{"formula": "RbKTiTe4", "sg": "Cc", "xc": "ML-HSE06", "estimated bandgap energy [eV]": 1.20}
{"formula": "TlH6C8O3F", "sg": "P-1", "xc": "ML-HSE06", "estimated bandgap energy [eV]": 4.23}